Machine-learning estimates, not calculations

surrogate HSE06 predicts that a complex of Ag at a Zn site and substitutional Be on the In sublattice in crystalline InGaZnO4, with Ga and Zn ordered in rows has a stabilization energy of the pair in Ag_Zn(-1) + Be_In(-1) → Ag_Zn–Be_In(-2) of -0.09 eV.
ML-estimated HSE06 predicts that a nearest-neighbor pair of W at a Hf site and C at an O site in ferroelectric orthorhombic HfO2 (remark: shallow levels aren't counted) has a transition level above valence band (-2/-3) of 5.34 eV.
ML-predicted HSE06 predicts that Sb on Sn's site next to interstitial N in rutile SnO2 (remark: shallow levels aren't counted) has a +3/+2 level relative to the VBM of 0.86 eV.
surrogate HSE06 predicts that a complex of Cl replacing an O atom and S on the O site in α-Al2O3 has a binding energy at E_F = mid-gap of 0.36 eV.
ML-predicted HSE06 gives Fe on Al's site next to a vacancy of Al in rhombohedral LaAlO3 (R-3c) an association energy for Fe_Al(+1) + v_Al(+1) → Fe_Al–v_Al(+2) of 0.28 eV.
ML-estimated r2SCAN gives the +1 state of mobile interstitial Au in fluorite CaF2 a kinetic barrier to long-range diffusion of 1.27 eV.
ML-estimated HSE06 predicts that F on C's site next to W on C's site in 4H-SiC (P63mc) has a binding energy, neutral complex from neutral partners of 1.79 eV.
ML-estimated HSE06 predicts that the 1NN complex of substitutional Zr on the B site with Ge on the B sublattice in cubic BN has a binding energy (positive if they attract) (between neutral defects) of 1.76 eV.